Learned estimates of DFT results for possibly hypothetical materials (not simulated directly)

Ba2NiF8 in Immm
functional: ML-r2SCAN and HSE06
ε_s: 8.6

Ge/Al₀.₂₅Ga₀.₇₅As₀.₅₆₂₅Sb₀.₄₃₇₅ interface grown on GaAs(001)
functional: ML-HSE06 + spin-orbit coupling
remark: this method failed a lab check
conduction band lineup (second layer measured from the first layer): 0.24 eV

Mg₂La₃SO₉ in P2₁/c, #14
functional: ML-r2SCAN meta-GGA
effective mass of holes: 6.4 m_e

a-Se-Ge-Te-S-Si (19 at.% Ge, 17 at.% Te, 13 at.% S and 9 at.% Si, balance Se)
functional: ML-HSE06 hybrid DFT
remark: a learned potential made the glass
predicted gap without tail states: 2.05 eV

palladium monoselenide in P6₃/mmc, #194
functional: ML-r2SCAN+rVV10
compression modulus: 120 GPa

MoSSe monolayer (S side down) supported on Tl(0001)
functional: ML-r2SCAN+rVV10
work of separation without relaxation: 0.53 J m-2

rhombohedral InF₃(0001) on an orthorhombic BiTi₈O₇(010) substrate
functional: ML-r2SCAN+rVV10
remark: this method failed a lab check
interface separation energy: 2.00 J m-2

P42/mnm TiO2(100) on I4/mmm Ca2ZnN2(001)
functional: ML-r2SCAN+rVV10 with HSE06 band edges
valence band lineup (film measured from the substrate): -2.64 eV

NbMo₃C₄ in R-3m, #166, (0001) facet
functional: ML-r2SCAN meta-GGA
work function φ: 3.65 eV

film of amorphous Ga₀.₈Si₀.₂O₁.₁₆N₀.₂₉ on 4H-SiC
functional: ML-r2SCAN with hybrid band edges
remark: a learned potential made the glass; this method failed a lab check
conduction band lineup (insulator measured from the semiconductor): -0.58 eV

Li₅BaBO₂ in Aea2, #41
functional: ML-r2SCAN meta-GGA
ΔH_f: -1.28 eV per atom

cubic ZnAl₂O₄(111)/orthorhombic MgB₇(001), coincidence cell 2
functional: ML-r2SCAN+rVV10 with HSE06 band edges
valence band lineup (film measured from the substrate): -3.52 eV